compound, symmetry, case, method, remark, result
tetragonal CaRh2O4, P4122, "Co incorporated on the Rh sublattice, growth conditions most conducive to defect formation", ML-r²SCAN with HSE06 band edges, further charges may be stable, formation energy with Fermi level in mid gap 0.1 eV
monoclinic Ba4Li8CaCd3Cl24, C2/m, -, ML-DFT (r2SCAN), -, electron effective mass 0.7 electron masses
monoclinic C16H16Se2, P21/c, -, ML-r²SCAN+rVV10, -, estimated band gap 3.1 eV
cubic ZnSnSb (111), F-43m, -, ML-RPBE, -, adsorption energy of C by RPBE 4.2 eV
a-Sn0.45Ti0.31Si0.24O2, -, -, ML-r²SCAN+rVV10, a learned potential made the glass, formation energy -2.5 eV/atom
stack of two PbSb2S4 monolayers, -, -, ML-r²SCAN+rVV10, this method failed a lab check, work of separation 0.29 J/m²
CrNiRuAl, F-43m, (210) surface, ML-RPBE, -, adsorption energy of C by RPBE 1.5 eV
amorphous Ge62Y38 oxide, -, -, ML-r²SCAN+rVV10, a learned potential made the glass, density 4.7 g/cm³